Values estimated by a neural network for possibly hypothetical materials (not calculations).

ML-r2SCAN gives lithia (Li$_{2}$O) (Cm) (remark: without LO-TO splitting) a maximum zone-center phonon frequency (no LO-TO splitting) of 656 cm^-1.

ML-r2SCAN gives Ag$_{2}$MgF$_{5}$ (I4/mmm) (remark: without LO-TO splitting) a maximum zone-center phonon frequency (no LO-TO splitting) of 475 cm^-1.

ML-r2SCAN predicts that Al8As7N (F-43m) (remark: without LO-TO splitting) has a maximum zone-center phonon frequency (no LO-TO splitting) of 501 cm^-1.

ML-HSE06 gives Al$_{2}$WO$_{6}$ (P4$_{2}$/mnm) (remark: without LO-TO splitting) a maximum zone-center phonon frequency (no LO-TO splitting) of 925 cm^-1.

ML-r2SCAN gives SrMg$_{5}$Ta$_{2}$O$_{2}$N$_{6}$ (Pm) (remark: without LO-TO splitting) a maximum zone-center phonon frequency (no LO-TO splitting) of 815 cm^-1.

ML-r²SCAN+U gives Ag$_{4}$CoO$_{3}$ (Cc) (remark: without LO-TO splitting) a maximum zone-center phonon frequency (no LO-TO splitting) of 591 cm^-1.

ML-r2SCAN predicts that RbTa$_{6}$Co$_{5}$S$_{9}$ (Cmc2$_{1}$) (remark: without LO-TO splitting) has a maximum zone-center phonon frequency (no LO-TO splitting) of 451 cm^-1.

ML-r2SCAN gives SnNbF6 (C2/m) (remark: without LO-TO splitting) a maximum zone-center phonon frequency (no LO-TO splitting) of 580 cm^-1.

ML-r2SCAN gives ZrOSe (P4/nmm) (remark: without LO-TO splitting) a maximum zone-center phonon frequency (no LO-TO splitting) of 555 cm^-1.

ML-r2SCAN gives KNaLiTlF6 (P21) (remark: without LO-TO splitting) a maximum zone-center phonon frequency (no LO-TO splitting) of 507 cm^-1.

ML-r2SCAN predicts that In$_{3}$Mg$_{2}$TiO$_{6}$ (Cm) (remark: without LO-TO splitting) has a maximum zone-center phonon frequency (no LO-TO splitting) of 652 cm^-1.

ML-r2SCAN gives LaTi$_{3}$N$_{4}$ (Cmmm) (remark: without LO-TO splitting) a maximum zone-center phonon frequency (no LO-TO splitting) of 644 cm^-1.

ML-r2SCAN predicts that FeBiPt (Pmn2$_{1}$) (remark: without LO-TO splitting) has a maximum zone-center phonon frequency (no LO-TO splitting) of 209 cm^-1.

ML-r2SCAN predicts that TbRh3B2 (P6/mmm) (remark: without LO-TO splitting) has a maximum zone-center phonon frequency (no LO-TO splitting) of 590 cm^-1.

ML-r²SCAN+rVV10 predicts that KNa$_{2}$BiI$_{6}$ (C2) (remark: without LO-TO splitting) has a maximum zone-center phonon frequency (no LO-TO splitting) of 158 cm^-1.

ML-r²SCAN+rVV10 gives FrRb2Ta5Ge2Te12 (P2/m) (remark: without LO-TO splitting) a maximum zone-center phonon frequency (no LO-TO splitting) of 242 cm^-1.

ML-r2SCAN predicts that CsCuF3 (P-1) (remark: without LO-TO splitting) has a maximum zone-center phonon frequency (no LO-TO splitting) of 489 cm^-1.

ML-r2SCAN predicts that Cs2Nb2PoTe (P63/mmc) (remark: without LO-TO splitting) has a maximum zone-center phonon frequency (no LO-TO splitting) of 233 cm^-1.

ML-r²SCAN+rVV10 gives hafnium pentatelluride (HfTe$_{5}$) (Cm) (remark: without LO-TO splitting) a maximum zone-center phonon frequency (no LO-TO splitting) of 193 cm^-1.

ML-r2SCAN gives Pr$_{3}$Ga$_{5}$O$_{12}$ garnet (remark: without LO-TO splitting) a maximum zone-center phonon frequency (no LO-TO splitting) of 716 cm^-1.

ML-r²SCAN+U+rVV10 predicts that CsVBr$_{3}$ (P6$_{3}$cm) (remark: without LO-TO splitting) has a maximum zone-center phonon frequency (no LO-TO splitting) of 254 cm^-1.

ML-r2SCAN predicts that Cd$_{3}$SbBr$_{12}$ (P6$_{3}$mc) (remark: without LO-TO splitting) has a maximum zone-center phonon frequency (no LO-TO splitting) of 222 cm^-1.

ML-r2SCAN predicts that SiSnBAs (P$\bar{4}$) (remark: without LO-TO splitting) has a maximum zone-center phonon frequency (no LO-TO splitting) of 659 cm^-1.

ML-r²SCAN+U+rVV10 predicts that ferrous bromide (FeBr$_{2}$) (P$\bar{3}$m1) (remark: without LO-TO splitting) has a maximum zone-center phonon frequency (no LO-TO splitting) of 221 cm^-1.